Machine-learning estimates, not calculations

## Hf0.5Zr0.5O2 in hafnia's polar orthorhombic form, with Hf and Zr in alternate (001) planes, P_Zr-V_O complex
ML-estimated HSE06 results
binding energy (positive if they attract) (P_Zr(-1) + v_O(-1) → P_Zr–v_O(-2)): 1.43 eV

## C (Fd-3m), Au on C's site next to Ti on C's site
ML-HSE06 results
fixed-charge binding energy (q = -2): 2.31 eV

## diamond cubic Si (Fd-3m), first-neighbour pair formed by Ag on the Si sublattice and Zn substituting for Si
surrogate HSE06 results
binding energy of the pair in charge state +1: 1.73 eV

## diamond-cubic Ge (Fd-3m), interstitial Fe atom and As at a site normally held by Ge side by side
ML-estimated HSE06 results
pair binding energy at total charge +2: -0.28 eV

## theta-Al2O3 (C2/m), As_Al-Cl_i pair
ML-HSE06 results
pair binding energy (As_Al(-2) + Cl_i(-1) → As_Al–Cl_i(-3)): 0.01 eV

## monoclinic ZrO2 (P21/c), Cu atom at an interstitial site beside a C_i interstitial
estimated HSE06 results
binding energy of the +5 complex: -0.06 eV

## In0.5Ga0.5As, with In and Ga in alternate (001) planes (the real alloy is mostly random), Ga vacancy beside Ti replacing a Ga atom
ML-estimated HSE06 results
binding energy of the neutral pair: 1.06 eV

## α-SnO, Ge on Sn's site next to interstitial F
ML-estimated HSE06 results
Fermi-level-dependent binding energy at mid-gap: 0.06 eV

## InGaZnO4 (P2/m), single Sb atom replacing Zn and the Cd_Zn substitutional defect on neighbouring sites, an ordered alloy
ML-predicted HSE06 results
binding energy (attraction positive) for Cd_Zn(0) + Sb_Zn(+2) → Cd_Zn–Sb_Zn(+2): 0.08 eV

## 4H-SiC, 1NN complex of one Te atom in place of a host C atom with substitutional Sr on the Si site
ML-HSE06 results
binding energy of the pair in charge state 0: 2.52 eV

## β-Si3N4, vacant N site beside Ag on the Si site
estimated HSE06 results
binding energy (positive if they attract) (Fermi level at the valence band's top): 3 eV

## monoclinic HfO2, Se occupying one O site adjacent to Sr at a site normally held by Hf
surrogate HSE06 results
charge-neutral pair binding energy: 2.97 eV

## anatase TiO2, one Si atom in place of a host O atom directly beside an extra Ni atom between lattice sites
surrogate HSE06 results
energy gain upon Si_O(+1) + Ni_i(+1) → Si_O–Ni_i(+2): 0.64 eV

## wurtzite ZnO, Cd_Zn-Si_Zn pair
ML-predicted HSE06 results
pair binding energy for a Fermi level at mid-gap: 0.16 eV

## wurtzite AlN, single Te atom replacing N as a nearest neighbour of interstitial N
ML-HSE06 results
pair binding energy at total charge +1: 0.52 eV

## zinc-blende GaP (F-43m), Zn on Ga's site next to interstitial vanadium (V, which isn't a vacancy)
ML-hybrid DFT (HSE06) results
binding energy (positive if they attract) (Zn_Ga(-1) + vanadium_i(+1) → Zn_Ga–vanadium_i(0)): 0.65 eV

## zinc-blende GaSb, Mo_Ga-V_Ga pair
surrogate HSE06 results
binding energy, neutral complex from neutral partners: 0.79 eV

## bulk 2H-WS2, nearest-neighbour configuration of the B-on-W substitution and Co at an interstitial site
ML-estimated HSE06 results
binding energy (positive if they attract) (B_W(-2) + Co_i(+1) → B_W–Co_i(-1)): 1.48 eV

## MgO (Fm-3m), interstitial Cr adjacent to substitutional In on the Mg site
ML-HSE06 results
binding energy associated with In_Mg(+1) + Cr_i(+1) → In_Mg–Cr_i(+2): -0.43 eV

## c-In2O3, Ca_In-Zn_In pair
estimated HSE06 results
binding energy at E_F = mid-gap: -0.09 eV

## cuprite Cu2O, nearest-neighbor pair of the O vacancy and Li in place of one Cu atom
ML-predicted HSE06 results
pair binding energy for a Fermi level at the valence band's top: -0.27 eV

## beta-Ga2O3 (C2/m), first-neighbour pair formed by one Na atom in place of a host Ga atom and Ca substituting for Ga
ML-HSE06 results
association energy for Ca_Ga(0) + Na_Ga(0) → Ca_Ga–Na_Ga(0): 1.07 eV

## alpha-quartz SiO2 (P3221), nearest-neighbor pair of phosphorus in place of one silicon atom and sodium in place of one silicon atom
estimated HSE06 results
binding energy (positive if they attract) (Na_Si(-1) + P_Si(+1) → Na_Si–P_Si(0)): 2.07 eV

## zircon-type HfSiO4, La on Hf's site next to N on O's site
estimated HSE06 results
binding energy of the neutral pair: 1.66 eV

## cubic BN, complex of a single Cl interstitial and Hf substituting for B at nearest-neighbour separation
estimated HSE06 results
binding energy (Fermi level at the conduction band's bottom): 1.54 eV

## tetragonal rutile SnO2, nearest-neighbor pair of Zn at a Sn site and As substituting for Sn
ML-estimated HSE06 results
association energy for As_Sn(+1) + Zn_Sn(0) → As_Sn–Zn_Sn(+1): 0.54 eV

## hexagonal La2O3, nearest-neighbor pair of interstitial Co and a vacant O site
estimated HSE06 results
energy gain upon v_O(-2) + Co_i(-1) → v_O–Co_i(-3): 0.84 eV

## wurtzite BeO (P63mc), nearest-neighbor pair of O replacing a Be atom and Br in place of one O atom
ML-estimated HSE06 results
binding energy of the pair in charge state +2: 0.97 eV

## zinc-blende CdTe, Ag_Cd-Na_i complex
ML-HSE06 results
binding energy (positive if they attract) (Fermi level at mid-gap): 0.45 eV

## zinc-blende GaAs, La in place of one Ga atom paired with O replacing an As atom
surrogate HSE06 results
binding energy evaluated at the conduction band's bottom: 1.24 eV

## hexagonal GaN, Sr_Ga-V_Ga complex
surrogate HSE06 results
pair binding energy (Sr_Ga(-1) + v_Ga(-3) → Sr_Ga–v_Ga(-4)): -0.55 eV

## zinc-blende InP, one Li atom in an interstitial position as a nearest neighbour of interstitial Na
estimated HSE06 results
pair binding energy at total charge +2: -0.27 eV